Rough figures, taken from calculations and perturbed at random.

Going by approximate HSE06, the binding energy of the complex (neutral pair from neutral constituents, positive = bound) for a pair made of a phosphorus atom occupying a silicon lattice site and an aluminum atom occupying a silicon lattice site in zircon-type ZrSiO4 should be about 5.68 eV.
Turning to diffusion of the Cl(O)-v(O) complex in β-Ga2O3 (C2/m, No. 12, q=+1), the approximate r²SCAN migration barrier along [0 1 0] amounts to 3.95 eV.
Note on a pair made of a germanium atom occupying a silicon lattice site and an aluminum atom occupying a silicon lattice site in β-Si3N4: binding energy of the complex (neutral pair from neutral constituents, positive = bound) with approximate HSE06 is -0.16 eV.
What does approximate HSE06 give for the binding energy of the complex ((Sb(Ge)–Sb(Ge))× from Sb(Ge)• + Sb(Ge)• + 2 e⁻, positive = bound) of a pair made of substitutional antimony and substitutional antimony in Ge? -0.08 eV.
The metastable acceptor ionization energy (-/0) obtained with approximate HSE06 for a pair made of a strontium atom occupying a lanthanum lattice site and a magnesium atom occupying an aluminum lattice site in rhombohedral perovskite LaAlO3 is 0.3 eV.
For reference, the approximate r²SCAN binding energy of the complex ((Li(Al)–Sc(Al))• from Li(Al)• + Sc(Al)×, positive = bound) for a pair made of a scandium atom occupying an aluminum lattice site and a lithium atom occupying an aluminum lattice site in AlN is about 0.12 eV.
We report the approximate HSE06 binding energy of the complex (Fermi level at the conduction band minimum, positive = bound) for a pair made of an interstitial hydrogen atom and a silicon atom occupying a germanium lattice site in hexagonal GeO2 (remark: the host may rearrange around Si_Ge–H_i(-1); the host may rearrange around H_i(-1)) as about 0.25 eV.
